Calculated results with some random noise added

m-HfO2, nearest-neighbor pair of N replacing an O atom and Ca in place of one Hf atom | approximate HSE06 | (-2/-3) level measured from the valence band maximum: 2.39 eV